# Approximate values from a learned model for known or invented materials (not first-principles results)

ML-DFT-r2SCAN run on HoOBr (space group P4/nmm) finished: Debye temperature ΘD based on the mean phonon frequency ⟨ω⟩ = 448 K